Learned estimates of DFT results for known or invented materials (not calculations)

Compound & Symmetry & Theory & Im ε$_{inter}$ at ħω = 5 eV \\
\hline
Ta$_{2}$CoIrRu$_{4}$ & No. 6 & ML-r2SCAN & 14.1 \\
Nb$_{6}$CrRu$_{5}$ & No. 65 & ML-r2SCAN & 16.3 \\